# Properties predicted by machine learning

When Ca3LaRhO6 (R-3c, no. 167) is calculated with ML-r²SCAN, the hole mass is 3.8 m_e.